Machine-learning estimates, not calculations

When Si-site Mg with an adjacent Si vacancy carrying total charge 0 in SiC [P63mc] (4H) is calculated with ML-predicted HSE06, the diffusion barrier is 5.69 eV.
When rhenium migration by the interstitial mechanism in ZrSiO4 [I41/amd] (zircon-type, charge +2) is calculated with surrogate HSE06, the migration barrier is 1.2 eV.
When vacancy-mediated Te_N (V_N partner) in ZrN (rock-salt) is calculated with estimated r2SCAN, the hopping barrier for long-range diffusion is 4.33 eV.
We ran ML-estimated HSE06 on Ga_Si + V_Si complex with charge +1 in Si (diamond-cubic) and found that its diffusion barrier is 1.51 eV.
We ran ML-estimated r2SCAN on mobile interstitial Lu, q = +3 in fluorite CaF2 and found that its migration barrier is 2.95 eV.
When the 0 state of interstitial Ag in SiGe [F-43m] (ordered zinc-blende) is calculated with ML-estimated r2SCAN, the kinetic barrier to long-range diffusion is 0.46 eV.
We ran ML-HSE06 on interstitial I atoms [-1] in wurtzite ZnO and found that its rate-limiting migration barrier is 0.91 eV.
When Pd on interstitial sites in charge state +2 in α-quartz SiO2 is calculated with ML-estimated r2SCAN, the migration energy is 0.51 eV.